{"formula": "ZnWC2", "sg": "P6_3mc", "case": "interstitial Zn (Zn_i) diffusion, path: the easiest", "xc": "ML-r2SCAN on a learned potential's paths", "migration barrier [eV]": 0.52}
{"formula": "Ti7Mo3Te16", "sg": "Cm", "xc": "ML-DFT (r2SCAN)", "bulk modulus [GPa]": 38.8}
{"formula": "ZnCu2As2", "sg": "P-3m1", "xc": "ML-DFT (r2SCAN)", "predicted band gap [eV]": 0.00}
{"formula": "Ni5Cu2Zn4", "sg": "P-1", "xc": "ML-DFT (r2SCAN)", "formation energy [eV/atom]": -0.11}
{"formula": "InP (100)–SnP3 interface", "xc": "ML-DFT (r2SCAN)", "interface energy [J/m²]": 0.62}
{"formula": "Li2ScSbSe4", "sg": "P2/m", "xc": "ML-GW (G0W0 from HSE06)", "predicted band gap [eV]": 1.82}
{"formula": "GaF3 (01-12) on Ag2SO4 (001)", "xc": "ML-r2SCAN+rVV10", "remark": "this method failed a lab check", "work of separation [J/m²]": 0.79}
{"formula": "Y2AlFeO6 (11-3) surface", "sg": "P2_1/c", "case": "from the bulk band edges", "xc": "ML-r2SCAN+U", "ionization potential [eV]": 6.54}
{"formula": "Ga56As30Sb6S8 glass (at.%)", "xc": "ML-r2SCAN+D3", "remark": "a learned potential made the glass", "predicted gap without tail states [eV]": 1.56}
{"formula": "Cu3Ge (001)/AlN (10-10) Schottky contact", "xc": "ML-r2SCAN+rVV10 with HSE06 band edges", "remark": "this method failed a lab check", "electron barrier [eV]": 3.00}
{"formula": "(TiO2)0.76(BaO)0.24 glass", "xc": "ML-r2SCAN with HSE06's shift", "remark": "a learned potential made the glass; this method failed a lab check", "predicted Tauc gap [eV]": 4.27}
{"formula": "MnCu2Ni5", "sg": "I4/mmm", "xc": "ML-DFT (PBEsol)", "resistivity at 300 K [μΩ cm]": 4.34}